A fitted model's guesses for real and hypothetical materials (not calculations).

Crystal	Space group	System	Method	Remark	Result
HgCd2ZnSb4 (mercury cadmium zinc antimonide)	P2_1, #4	Mg_Cd	ML-r²SCAN+rVV10 with HSE06 band edges	further charges may be stable	transition level above valence band (+1/0) 0.01 eV
Ge2 Mo4 V3	P-3m1, #164	-	ML-DFT-r2SCAN	-	bulk modulus 230 GPa
Ga2SnS5 (gallium tin sulfide)	Pnnm, #58	-	ML-HSE06 with spin-orbit coupling where it matters, over all directions	-	mean electron effective mass 0.36 electron masses
a-Si23Y8.4Sr5.1O63.6	-	-	ML-r²SCAN+rVV10	a learned potential made the glass	formation energy -3.26 eV/atom
Ba2 F2 Mg1 O2	I4/mmm, #139	-	ML-DFT-r2SCAN	-	hole mass 1.37 m_e
amorphous Nb68Se32 oxide	-	-	ML-r²SCAN+rVV10	a learned potential made the glass	density 4.21 g/cm³
Ca20 Mg7 Mn2 N14 Pu1	P4/nmm, #129	-	ML-DFT-r2SCAN	without LO-TO splitting	highest zone-center phonon frequency 625 cm⁻¹
B4C	Cm	Fe on B's site	an ML model of the study of a defect (r²SCAN, against HSE06's band edges)	further charges may be stable	defect's formation energy in mid-gap, under the growth that favours it 2.50 eV
amorphous Lu22In27Te51	-	-	ML-r²SCAN+rVV10	a learned potential made the glass	Young's modulus 35.2 GPa
chalcopyrite ZnSiSb2	-	Li_Zn, at the allowed chemical potentials that minimize its formation energy	ML-r²SCAN with HSE06 band edges	further charges may be stable	formation energy with Fermi level in mid gap 0.18 eV
a-Zr14.9Hf12.3Al10O49.6N13.2	-	-	ML-DFT-r2SCAN	a learned potential made the glass	static dielectric constant 20.5
Ca2Hf3Sc2Ag6Se10	P1	-	ML-DFT-r2SCAN	without LO-TO splitting	highest zone-center phonon frequency 251 cm⁻¹
Au3Cr on amorphous Al2O3	-	-	ML-DFT-r2SCAN	a learned potential made the glass	unrelaxed work of separation 0.99 J/m²
ErMg(110) on top of rhombohedral Ga2O3(0001)	-	-	ML-r²SCAN+rVV10 with HSE06 band edges	this method failed a lab check; 4f levels left out	electron barrier 0.17 eV
MgBePdF6 (magnesium beryllium palladium fluoride)	P-31c, #163	pair of Mg_Be and Be_Mg antisite defects, charge: 0	ML-DFT-r2SCAN	-	energy to exchange two nearby atoms 0.55 eV
Li2CuI3 (lithium copper iodide)	Cmc2_1, #36	C_I	an ML model of the study of a defect (r²SCAN+rVV10, against HSE06's band edges)	further charges may be stable	defect's formation energy in mid-gap, under the growth that favours it 3.45 eV
B1 F1 Hg2 N2	R-3m, #166	-	ML-DFT-r2SCAN	-	electronic permittivity by r2SCAN 4.83
Tl in Al at 550 K	-	-	ML-DFT-r2SCAN	-	free energy of segregation to grain boundaries -0.76 eV
SrTh2Au2Si2 (strontium thorium gold silicide)	R-3m, #166	-	ML-DFT-r2SCAN	-	plasma frequency 2.34 eV
amorphous SiO2/HfO2 with a dipole layer of Hg oxide (3.6×10¹⁴ cations/cm²)	-	-	ML-DFT-r2SCAN	a learned potential made the glass; this method failed a lab check; the HfO2 is largely crystalline	threshold shift -0.661 V
amorphous Li71B21Nb8 oxide	-	-	ML-r²SCAN+rVV10	a learned potential made the glass	Young's modulus 71 GPa
P63/mmc TiSe(10-10) on P4/nmm CaHI(001)	-	-	ML-r²SCAN+rVV10	this method failed a lab check	work of separation 0.21 J/m²
Ta-Al-In compound Ta4Al5In	Pmmm, #47	-	ML-DFT-r2SCAN	-	plasma frequency 4.21 eV
Cr3InBi12O24	R-3	In on O's site	ML-r²SCAN+rVV10 with HSE06 band edges	further charges may be stable	transition level above valence band (0/-1) 2.19 eV
a-HfSiO4 covered by HfZr	-	-	ML-DFT-r2SCAN	a learned potential made the glass; this method failed a lab check	effective work function 3.93 eV
Ca-Mg-Zn compound Ca6MgZn5	Cmmm, #65	-	ML-DFT-r2SCAN	-	estimated band gap 0.00 eV
Sc-Ni-Ir-Sn compound ScNiIrSn	F-43m, #216	-	ML-DFT-HSE06	-	estimated band gap 0.00 eV
MoN–c-BN(001) interface	-	-	ML-DFT-r2SCAN	-	interface energy -0.91 J/m²
RbF(100)/FeSe2(101) stack	-	-	ML-r²SCAN+rVV10 with HSE06 band edges	-	valence offset (film less substrate) -2.15 eV
Ba1 Cl1 F1	P4/nmm, #129	Ba_i, at the allowed chemical potentials that minimize its formation energy	ML-r²SCAN with HSE06 band edges	further charges may be stable	formation energy with Fermi level in mid gap 1.77 eV
NaBr(100)/CsAu(110) stack, coincidence cell 3	-	-	ML-r²SCAN+rVV10 with HSE06 band edges	-	valence offset (film less substrate) -3.02 eV
TiIr–InAs(001) interface	-	-	ML-r²SCAN with HSE06 band edges	this method failed a lab check	electron barrier -0.45 eV